Machine-learning estimates for real and hypothetical materials

## PtSe₂ (0001)/KCl (100)
ML-r2SCAN+rVV10 with HSE06 band edges results
remark: this method failed a lab check
Schottky barrier Φ_n: 4.1 eV

## Pt₂Si₃ (101̄0)/Pr₂O₂Te (101)
ML-r2SCAN+rVV10 with HSE06 band edges results
remark: this method failed a lab check; 4f levels left out
Schottky barrier Φ_n: 1.6 eV

## Cu₃Au (100)/Sr₄P₂O (001)
ML-r2SCAN+rVV10 with HSE06 band edges results
remark: this method failed a lab check
Schottky barrier Φ_n: 0.4 eV

## TiGe₂ (001)/TiO₂ (101) [I4₁/amd]
ML-r2SCAN+rVV10 with HSE06 band edges results
remark: this method failed a lab check
Schottky barrier Φ_n: 0.2 eV

## Ni₃Sn₄ (201̄)/Mg₄Ta₂O₉ (0001)
ML-r2SCAN+rVV10 with HSE06 band edges results
remark: this method failed a lab check
Schottky barrier Φ_n: 2.4 eV

## TiRu (110)/ZnSe₂ (110)
ML-r2SCAN+rVV10 with HSE06 band edges results
remark: this method failed a lab check
Schottky barrier Φ_n: 0.8 eV

## Pt (100)/Ca₄Bi₂O (001)
ML-r2SCAN+rVV10 with HSE06 band edges results
remark: this method failed a lab check
Schottky barrier Φ_n: 0.6 eV

## VH₂ (111)/RbNdO₂ (0001)
ML-r2SCAN+rVV10 with HSE06 band edges results
remark: this method failed a lab check; 4f levels left out
Schottky barrier Φ_n: 4.2 eV

## Tb (0001)/zinc-blende BN (111)B, coincidence cell 3
ML-r2SCAN+rVV10 with HSE06 band edges results
remark: this method failed a lab check; 4f levels left out
Schottky barrier Φ_n: 3.3 eV

## NiSb (0001)/CaPtF₆ (011̄2)
ML-r2SCAN+rVV10 with HSE06 band edges results
remark: this method failed a lab check
Schottky barrier Φ_n: 1.1 eV

## Mg (101̄1)/LiNbO₂ (0001)
ML-r2SCAN+rVV10 with HSE06 band edges results
remark: this method failed a lab check
Schottky barrier Φ_n: 2.2 eV

## I4/mcm Co2B(110) on Cmcm Ta3N5(001), fit 2
ML-r2SCAN+rVV10 with HSE06 band edges results
remark: this method failed a lab check
Schottky barrier Φ_n: 0.4 eV